Pd3Bi4 (C2/m)
functional: ML-r2SCAN
single-crystal elastic constant C66: 27.2 GPa

Ca2 Hf1 O4 (Pbam)
functional: ML-r2SCAN
single-crystal elastic constant C66: 81.2 GPa

SnCoSi2 (P4/nmm)
functional: ML-r2SCAN
single-crystal elastic constant C66: 75.5 GPa

Ge1 Rh9 Sc2 (P4/mmm)
functional: ML-r2SCAN
single-crystal elastic constant C66: 124.1 GPa

Ca2 O5 W1 (I4_122)
functional: ML-r2SCAN
single-crystal elastic constant C66: 25.3 GPa

As4 Ca3 K12 O42 U9 (P-1)
functional: ML-r2SCAN
single-crystal elastic constant C66: 33.9 GPa

Ga1 Ir1 Sr1 (P4/nmm)
functional: ML-r²SCAN+rVV10
single-crystal elastic constant C66: 61.3 GPa

Ag1 Pt4 (I4/mmm)
functional: ML-r2SCAN
single-crystal elastic constant C66: 52.6 GPa

Ta3CoRu4 (Pmmm)
functional: ML-r2SCAN
single-crystal elastic constant C66: 118.8 GPa

Hf3 La10 N8 O7 (I-4)
functional: ML-r2SCAN
single-crystal elastic constant C66: 76.1 GPa

Mg5Ge6 (Cmmm)
functional: ML-r2SCAN
single-crystal elastic constant C66: 18.9 GPa

As1 Cu1 Zr2 (P2_1/m)
functional: ML-r2SCAN
single-crystal elastic constant C66: 88.3 GPa

Sr2Mn3Te6 (Amm2)
functional: ML-r²SCAN+rVV10
single-crystal elastic constant C66: 18.0 GPa

C24 Sc8 V7 Zr10 (C2/m)
functional: ML-r2SCAN
single-crystal elastic constant C66: 146.8 GPa

nickel(II) tungstate (C2/m)
functional: ML-r²SCAN+U
single-crystal elastic constant C66: 48.0 GPa

Ge4 Ir1 Rh2 (C2/m)
functional: ML-r2SCAN
single-crystal elastic constant C66: 72.9 GPa